Crystal; Symmetry; Functional; Estimated energy band gap [eV]
ordered RuSe1.5S0.5; Pa-3; ML-rev-vdW-DF2; 0.09